Estimated by a model fitted to DFT

When F_i(-1) in zinc-blende ZnS is calculated with ML-r2SCAN, the migration barrier is 1.24 eV.